Learned estimates of DFT results for known or invented materials (not first-principles results):

[ML-r²SCAN+rVV10] melt-quenched amorphous B83H17 (2.656 g/cm3) (remark: a learned potential made the glass): formation energy = 0.2 eV/atom
[ML-r²SCAN+rVV10] melt-quenched amorphous ZrO2–Y2O3–HfO2 (57.9 mol% ZrO2, 25.8 mol% Y2O3, 16.4 mol% HfO2) (remark: a learned potential made the glass): formation energy = -3.8 eV/atom
[ML-r²SCAN+rVV10] amorphous Fe63Ge37 oxide (remark: a learned potential made the glass): formation energy = -1.9 eV/atom
[ML-r²SCAN+rVV10] amorphous La48Y14N33H5 at 3.148 g/cm³ (remark: a learned potential made the glass): formation energy = -0.7 eV/atom